Properties predicted by machine learning for materials that may not exist:

ML-r²SCAN run on non-crystalline Al2O3-B2O3 (molar ratio 82:18) (remark: a learned potential made the glass) finished: zero-frequency dielectric constant = 8